At the ML model of a dielectric-dependent hybrid + SOC level, the KNbO3/LaAlO3 heterojunction (substrate: LaInO3(001)) (remark: this method failed a lab check) shows a hole barrier from KNbO3 into LaAlO3 of 0.15 eV.

At the ML-r2SCAN level, EuMoO4F (P21/c) (at 300 K) shows a κ_lat without phonon-isotope scattering of 2.11 W/m-K.